Provenance: each value below was estimated by a machine-learned model emulating the named method, and none was calculated or measured. Some random noise has been added.

Modelling the hydrogen-silver pair (H_i–Ag_i) in zinc-blende Si0.5Ge0.5 (F-43m, ordered alloy) with ML-predicted HSE06, one finds that the E_bind (neutral pair from neutral constituents, positive = bound) is 1.0 eV.
We consider the Mg3SnV complex in diamond cubic Si (Fd-3m), for which the ML-predicted HSE06 overall cluster binding energy (all species neutral, positive when more stable than the fully separated parts) is 6.05 eV.
The ML-predicted HSE06 result for the binding energy of the complex for neutral pair from neutral constituents (energy cost of separating the pair) of the Zn-Pd pair (Znᵢ–Pdᵢ) in zinc-blende Si₀.₅Ge₀.₅ (an ordered alloy) is about 1.2 eV.
What does ML-predicted HSE06 give for the association energy for neutral defects (energy cost of separating the pair) of a defect pair of the fluorine interstitial and the fluorine interstitial in diamond-cubic germanium (Fd-3m, No. 227)? 0.8 eV.
Applied to the lithium–zirconium complex (Li(Ge)–Zr(i)) in zinc blende SiGe (F-43m, alloy in an ordered configuration), ML-predicted HSE06 gives the binding energy (positive if they attract) (between neutral defects) as 2.74 eV.
For the nickel interstitial paired with a lanthanum substitutional in diamond cubic silicon, the pairing energy (neutral defects, isolated defects minus complex) at the ML-predicted HSE06 level of theory is 2.1 eV.
The ML-predicted HSE06 data give the binding energy (positive if they attract) (between neutral defects) for a substitutional Ga dopant paired with a substitutional Sb dopant (Ga(Ge)–Sb(Ge)) in α-Ge as 1.3 eV.
For the complex formed by a substitutional barium dopant and a substitutional manganese dopant in Si (elemental silicon), the binding energy (positive if they attract) (between neutral defects) expected from ML-predicted HSE06 is 1.5 eV.
